Estimates for ideal, clean interfaces

Within ML-estimated r2SCAN+rVV10, InGaN2 (100) [Pmc2_1] [wurtzite (11-20)] on IrP3 (100) [Im-3] is found to have a work of separation (WoS) of 2.03 J/m2. WS2 (0001) [P6_3/mmc] on Al5C3N (0001) [P6_3/mmc] was studied in ML-estimated r2SCAN+rVV10, where its work of separation (WoS) equals 0.65 J/m2. Pbam Ti9Se2(010) on Cmcm ZrSi(001) was studied in ML-estimated r2SCAN+rVV10, where its work of separation (WoS) equals 2.32 J/m2. Mo2C (111) [Pbcn] on HfO2 (001) [P4_2/nmc] was studied in ML-estimated r2SCAN+rVV10 (remark: this method failed a lab check: work of separation), where its work of separation (WoS) equals 1.9 J/m2. SrTl (100) [Pm-3m] on LaLuO3 (100) [Pnma] was studied in ML-estimated r2SCAN+rVV10 (remark: this method failed a lab check: work of separation), where its work of separation (WoS) equals 1 J/m2. Within ML-estimated r2SCAN+rVV10, PtTe2 (0001) [P-3m1] on RbBr (110) [Fm-3m] (remark: this method failed a lab check: work of separation) is found to have a work of separation (WoS) of 0.23 J/m2. FeAl6 (001) [Cmcm] on NaBr (110) [Fm-3m] was studied in ML-estimated r2SCAN+rVV10 (remark: this method failed a lab check: work of separation), where its work of separation (WoS) equals 0.41 J/m2. Within ML-estimated r2SCAN+rVV10, CoPt (100) [P4/mmm] on LaRh (111) [Cmcm] is found to have a work of separation (WoS) of 3.47 J/m2. a film of Al (001) on CaSnO3 (001) was studied in ML-estimated r2SCAN+rVV10 (remark: this method failed a lab check: a work of adhesion's change between two substrates), where its interfacial cleavage energy equals 2.5 J/m2. Within ML-estimated r2SCAN+rVV10, Cs2GeF6 (111) [Fm-3m] on RbI (100) [Fm-3m] is found to have a work of separation (WoS) of 0.17 J/m2. VN (100) [Fm-3m] on PrMg2 (100) [Fd-3m] was studied in ML-estimated r2SCAN+rVV10, where its work of separation (WoS) equals 2.01 J/m2. La2BiO2 (101) [I4/mmm] on Dy (0001) [P6_3/mmc] was studied in ML-estimated r2SCAN+rVV10, where its work of separation (WoS) equals 2.02 J/m2. Zr2Si (211) [I4/mcm] on Pd (111) [Fm-3m] was studied in ML-estimated r2SCAN+rVV10, where its work of separation (WoS) equals 4.63 J/m2. Sb (0001) [R-3m] on Nb3Au (100) [Pm-3n] was studied in ML-estimated r2SCAN+rVV10, where its work of separation (WoS) equals 2.22 J/m2. LiZn (110) [Fd-3m] on InSe (0001) [R3m] was studied in ML-estimated r2SCAN+rVV10 (remark: this method failed a lab check: work of separation), where its work of separation (WoS) equals 0.52 J/m2. Within ML-estimated r2SCAN+rVV10, TaO2 (110) [P4_2/mnm] on PdGa (100) [P2_13] is found to have a work of separation (WoS) of 1.17 J/m2. CdAs2 (100) [I4_122] on CaGe2O5 (010) [P-1] was studied in ML-estimated r2SCAN+rVV10, where its work of separation (WoS) equals 0.52 J/m2. Within ML-estimated r2SCAN+rVV10, P63/mmc RhTe(10-10) on F-43m InP(110) (remark: this method failed a lab check: work of separation) is found to have a work of separation (WoS) of 1.29 J/m2. a film of Be (0001) on B-terminated W2B (001) was studied in ML-estimated r2SCAN+rVV10 (remark: this method has passed no lab check, and failed one on pairs that react), where its interfacial cleavage energy equals 3.51 J/m2. Within ML-estimated r2SCAN+rVV10, PtCoO2 (0001) [R-3m] on MoSi2 (101) [I4/mmm] is found to have a work of separation (WoS) of 5.85 J/m2. Pnma ZrPtGe(001) on P4/mmm NbIr(110) was studied in ML-estimated r2SCAN+rVV10, where its work of separation (WoS) equals 4.08 J/m2. Fm-3m Rh(100) on Fm-3m Ca(110) was studied in ML-estimated r2SCAN+rVV10, where its work of separation (WoS) equals 3.27 J/m2. Within ML-estimated r2SCAN+rVV10, ErMg (111) [Pm-3m] on ScRh3 (100) [Pm-3m] is found to have a work of separation (WoS) of 4.2 J/m2. Nb3Te4 (10-10) [P6_3/m] on GeTe (11-20) [R3m] was studied in ML-estimated r2SCAN+rVV10 (remark: this method failed a lab check: work of separation), where its work of separation (WoS) equals 1.01 J/m2. Within ML-estimated r2SCAN+rVV10, TiRe (100) [Pm-3m] on SrPd5 (0001) [P6/mmm] is found to have a work of separation (WoS) of 4.66 J/m2. Within ML-estimated r2SCAN+rVV10, W (110) [Pm-3n] on V8N (100) [P4_2/mnm] is found to have a work of separation (WoS) of 5.59 J/m2. Within ML-estimated r2SCAN+rVV10, YCu5 (10-10) [P6/mmm] on BaAgSb (10-10) [P6_3/mmc] (remark: this method failed a lab check: work of separation) is found to have a work of separation (WoS) of 1.17 J/m2. Within ML-estimated r2SCAN+rVV10, IrSi (010) [Pnma] on Pd7Se4 (110) [P2_12_12] is found to have a work of separation (WoS) of 2.82 J/m2. Within ML-estimated r2SCAN+rVV10, a film of CuAu (101) on CaSnO3 (001) (remark: this method failed a lab check: a work of adhesion's change between two substrates) is found to have an interfacial cleavage energy of 1.19 J/m2. V3Ge (100) [Pm-3n] on Ag (100) [Fm-3m] was studied in ML-estimated r2SCAN+rVV10, where its work of separation (WoS) equals 2.36 J/m2. Within ML-estimated r2SCAN+rVV10, Ru (0001) [P6_3/mmc] on MgGeP2 (100) [I-42d] (remark: this method failed a lab check: work of separation) is found to have a work of separation (WoS) of 2.99 J/m2. NbAs (001) [I4_1md] on Hf3Si2 (100) [P4/mbm] was studied in ML-estimated r2SCAN+rVV10, where its work of separation (WoS) equals 3.99 J/m2.